compound	symmetry	case	theory	remark	result
monoclinic C14H20N2O4	C2/c	-	ML-r2SCAN+rVV10	-	K0 14.5 GPa
tetragonal Li5Dy4Si4O16F	I-4	calculated at 300 K	ML-r2SCAN	-	κ_lat without phonon-isotope scattering 3.2 W m-1 K-1
Im-3m Mo(100) on Fm-3m CaS(100)	-	-	ML-r2SCAN+rVV10 with HSE06 band edges	this method failed a lab check	n-SBH 0.38 eV
trigonal PbBe15O16	P3	-	ML-HSE06, on the structure from r2SCAN	-	high-frequency dielectric constant (HSE06) 3.27
a-SiO2/(Gd,Ce)Ox/a-HfO2 (Gd:Ce = 75:25 in the interlayer)	-	-	ML-r2SCAN	a learned potential made the glass; this method failed a lab check; the HfO2 is largely crystalline	Vth shift -0.478 V
AcMgTi(PO4)3	R3c	-	ML-r2SCAN	-	mh* 3.16 m_0
hexagonal Fe6Sn2Si	P-62m	-	ML-r2SCAN	-	K0 127 GPa
Ra(100) [Im-3m]/GaN(10-10) [P6_3mc]	-	-	ML-r2SCAN+rVV10	this method failed a lab check	W_sep 1.54 J/m^2
non-crystalline Si22.6Ta8.8Y2.4O57.7N8.6	-	-	ML-r2SCAN	a learned potential made the glass	energy of formation -2.68 eV per atom
cubic MgF2	Pa-3	aluminum-on-magnesium substitution	an ML model of the study of a defect (r2SCAN, against HSE06's band edges)	further charges may be stable	mid-gap defect formation energy in the most favourable chemical-potential limit -1.39 eV
orthorhombic BaSrY2S5	Pnnm	vacant strontium site	ML-HSE06	further charges may be stable	(+1/0) charge transition level above the VBM 0.44 eV
Zr2CO	R3m	-	ML-r2SCAN	-	room-temperature resistivity 27.5 μΩ-cm
trigonal Pd25Ge9(10-10) slab	P-3	-	ML-r2SCAN+rVV10	-	work function φ 4.82 eV
triclinic Ac2La2GaBiF18	P-1	-	ML-r2SCAN	without LO-TO splitting	highest Γ-point phonon frequency 525 cm⁻¹
tetragonal YSc2ZnC	P4/mmm	-	ML-r2SCAN	-	αV/3 at 300 K 8.6 ×10⁻⁶ K⁻¹
ZrC(100) contact to PtSe2 monolayer	-	-	ML-r2SCAN+rVV10 with HSE06 band edges	this method failed a lab check	n-SBH 0.49 eV